## La2O3 [Ia-3], interstitial O
ML-DD-RSH-CAM results
remark: further charges may be stable
(+/0) defect level above the top of the valence band: 1.37 eV

## plutonium triiodide [C2/m]
ML-r2SCAN+rVV10 results
electron effective mass: 12.6 m_e

## PtBi/InAlAs2(110) interface
ML-DFT (r2SCAN) results
interface energy per unit area: 0.49 J/m2

## a-Zn–Zr–Cu–Ge (35 at.% Zn, 30 at.% Zr, 28 at.% Cu and 7 at.% Ge)
ML-DFT (r2SCAN) results
remark: a learned potential made the glass
formation energy E_f: -0.17 eV/atom

## crystalline HfMg on amorphous ZrO2
ML-DFT (r2SCAN) results
remark: a learned potential made the glass
work per unit area to separate the interface without relaxation: 3.73 J/m2

## BiZn2SbO6 [R3]
ML-DFT (r2SCAN) results
εs: 27.2

## non-crystalline Al-Ta-O-N (cation ratio Al:Ta = 80:20, N/(N+O) = 0.5)
ML-DFT (r2SCAN) results
remark: a learned potential made the glass
static dielectric constant: 12.4

## ordered Sc0.2Ga0.8N [R3m]
ML-DFT (r2SCAN) results
formation energy: -0.88 eV/atom